Learned estimates of DFT results for materials that may not exist (not first-principles results)

Within ML-r2SCAN, the (1 0 1) face of tetragonal Rh$_{4}$N$_{5}$ [I4/m] is found to have a surface energy σ of 1.1 J/m2.

Within ML-r2SCAN, a BaMo/SiO$_{2}$ stack (remark: a learned potential made the glass) is found to have an unrelaxed work of adhesion of 2.5 J/m2.

Within ML-r²SCAN+rVV10, amorphous Ta47Ti41Co12 oxide (remark: a learned potential made the glass) is found to have a per-atom formation energy of -3.0 eV atom⁻¹.

K4TeSe [P21/m] was studied in ML-r²SCAN+rVV10, where its formation energy per atom equals -1.2 eV atom⁻¹.

trigonal Mn$_{2}$Ga$_{2}$Ge [P-3m1] was studied in ML-r2SCAN, where its plasma energy ħω_p equals 4.5 eV.

ScSi/α-Ga$_{2}$O$_{3}$(0001) was studied in ML-r²SCAN with HSE06 band edges (remark: this method failed a lab check), where its electron injection barrier equals 0.0 eV.

Within ML-r²SCAN+rVV10, Bi-Ta-Ge-La-O glass (cation ratio Bi:Ta:Ge:La = 41:39:13:7) (remark: a learned potential made the glass) is found to have a per-atom formation energy of -2.4 eV atom⁻¹.

A dilute Zr solute in Ir [Fm-3m] was studied in ML-r2SCAN, where its enthalpy of solution from the pure element equals -2.3 eV.

Within ML-r²SCAN+rVV10, tetragonal NaAg$_{7}$H$_{8}$S$_{8}$ [P4mm] is found to have a bulk elastic modulus of 31 GPa.

Within ML-r2SCAN, K in Au at 750 K is found to have a grain boundary segregation free energy of -0.9 eV.

a RuAl(110)/MgTiO$_{3}$(10−14) stack was studied in ML-r²SCAN+rVV10 (remark: this method failed a lab check), where its ideal work of separation (W$_{sep}$) equals 1.3 J/m2.

AlOF [P21/c] (at 300 K) was studied in ML-r2SCAN, where its lattice thermal conductivity without isotope scattering equals 10 W/m·K.

Within ML-r2SCAN, CoSi/InP(110) is found to have an areal energy density of the interface of 1.7 J/m2.

Within ML-r2SCAN, crystalline Tc3Ta on amorphous Al2O3 with 2 O/nm² between them (remark: a learned potential made the glass) is found to have an unrelaxed work of adhesion of 2.2 J/m2.

Within ML-HSE06, Ge-site Sb in tetragonal GeSe$_{2}$ [I-42d] (remark: further charges may be stable) is found to have a (+1/0) charge transition level above the VBM of 1.1 eV.

hexagonal ZrTiNSe [P6$_{3}$mc] was studied in ML-r2SCAN, where its bulk elastic modulus equals 167 GPa.

Within ML-r2SCAN, the (0 1 0) face of monoclinic Ba$_{5}$SrMg$_{2}$V$_{4}$In$_{6}$ [C2/m] is found to have a work function of 2.8 eV.

Within ML-r²SCAN+rVV10, amorphous In67Al20Si13 oxide (remark: a learned potential made the glass) is found to have a mass density of 5.7 g cm⁻³.

Within ML-r²SCAN+rVV10, P-4m2 Ga2AsP(100) [zincblende (110)] on P3221 SiO2(10-11), fit 2 (remark: this method failed a lab check) is found to have a separation work of 1.6 J/m2.

tetragonal Ca$_{2}$Cd$_{3}$Se$_{5}$ [I-4m2] was studied in ML-r2SCAN, where its r2SCAN-calculated ε$_{inf}$ equals 5.0.

Within ML-HSE06 + spin-orbit coupling, Ge/Ge0.96875Sn0.03125 on GaP0.8125Sb0.1875(110) (remark: this method failed a lab check) is found to have a conduction band lineup (Ge$_{0.96875}$Sn$_{0.03125}$ measured from Ge) of -0.1 eV.

triclinic KAlH$_{4}$P$_{4}$O$_{14}$ [P-1] was studied in ML-HSE06, where its high-frequency dielectric constant equals 2.3.

a TiAl(101)/Bi$_{2}$O$_{3}$(−101) stack was studied in ML-r²SCAN+rVV10 with HSE06 band edges, where its electron injection barrier equals 1.0 eV.

Within ML-r2SCAN, glassy nickel-aluminum (79 at.% Ni and 21 at.% Al) (remark: a learned potential made the glass) is found to have a mass density of 7.7 g cm⁻³.